compound & functional & remark & work of separation W_sep [J m⁻²] \\
\hline
B-terminated Ta2B (001)–Hf (0001) interface & ML-r2SCAN+rVV10 & this method failed a lab check & 4.83 \\
α-cristobalite-structured SiO2 (111)–V (110) interface & ML-r2SCAN+rVV10 & this method failed a lab check & 1.79 \\